Predictions of a model fitted to DFT (not calculations)

When Ti4U3BaSb9 [P4/mmm, tetragonal] is calculated with ML-r2SCAN+rVV10, the crystallographic density Dx is 8.07 g cm⁻³.